## SeCl (C2/m, monoclinic)
ML-r²SCAN shifted to the HSE06 gap+SOC results
refractive index at 589 nm (along c): 2.95

## Ni$_6$CuFeMn$_2$Sr$_4$ (P3m1, trigonal)
ML-r2SCAN results
rms Fermi velocity: 3.01 ×10⁵ m/s

## HfBa$_2$Se$_2$Te$_2$ (I4/mmm, tetragonal), temperature: 300 K
ML-r²SCAN+rVV10 results
lattice thermal conductivity: 1.85 W/(m K)

## CaYAl3O7 (Cmm2)
ML-r2SCAN results
vibrational free energy (600 K): -20 meV/atom

## PbZr$_2$Si$_3$ (Pmmn, orthorhombic)
ML-r2SCAN results
lowest plasmon: 17.2 eV

## BeSiTeO6 (P-31c)
ML-r²SCAN shifted to the HSE06 gap results
onset of direct absorption at 10 per μm: 5.79 eV

## NaNbF6 (R-3)
ML-r2SCAN results
magnetic moment: 0.000 μB per atom

## Cmcm Pd$_3$S(001) on top of R$\bar{3}$m Sb(0001)
ML-r²SCAN+rVV10 results
contact potential: 0.42 eV